Predictions of a model fitted to DFT for possibly hypothetical materials (not calculations).

Within ML-r2SCAN+rVV10 with HSE06 band edges, P-6m2 NbN(10-10) on R-3m KDyS2(10-14) (remark: this method failed a lab check; 4f levels left out) is found to have an n-SBH of 1.98 eV.

Within ML-r2SCAN+rVV10 with HSE06 band edges, Fm-3m Cu(100) on Fm-3m CaF2(111), fit 3 (remark: this method failed a lab check) is found to have an n-SBH of 3.52 eV.

R-3c Ti2O3(0001) on F-43m CuI(110) was studied in ML-r2SCAN+rVV10 with HSE06 band edges (remark: this method failed a lab check), where its n-SBH equals 1.00 eV.

Im-3m Nb(110) on I4/mmm Bi2O2Se(101) was studied in ML-r2SCAN+rVV10 with HSE06 band edges (remark: this method failed a lab check), where its n-SBH equals -0.72 eV.